Surrogate-model predictions

surrogate r2SCAN+rVV10 predicts that a film of Ir3Si(110) (I4/mcm) on Sb(0001) (R-3m) has a work of separation W_sep of 2.65 J/m². surrogate r2SCAN+rVV10 gives a film of Ta2C(10-10) (P-3m1) on V2AlC(0001) (P63/mmc) a work of separation W_sep of 6.23 J/m². surrogate r2SCAN+rVV10 gives P6/mmm SrAg5(10-10) on P42/mnm TaO2(110) a work of separation W_sep of 1.49 J/m². surrogate r2SCAN+rVV10 predicts that P63/mmc ZrNi3(0001) on Pnma PbBr2(001) (remark: this method failed a lab check: work of separation) has a work of separation W_sep of 1.34 J/m². surrogate r2SCAN+rVV10 gives a film of TaO2(100) (P42/mnm) on BaMg2P2(0001) (P-3m1) (remark: this method failed a lab check: work of separation) a work of separation W_sep of 0.81 J/m². surrogate r2SCAN+rVV10 predicts that a film of SrHg(100) (Pm-3m) on HfPdSn(100) (F-43m) (remark: this method failed a lab check: work of separation) has a work of separation W_sep of 1.87 J/m². surrogate r2SCAN+rVV10 gives a film of LaMg2(110) (Fd-3m) on HfO2(110) (Fm-3m) (remark: this method failed a lab check: work of separation) a work of separation W_sep of 2.01 J/m². surrogate r2SCAN+rVV10 gives a film of Gd2BiO2(001) (I4/mmm) on Cu3NbSe4(110) (P-43m) (remark: this method failed a lab check: work of separation) a work of separation W_sep of 1.75 J/m².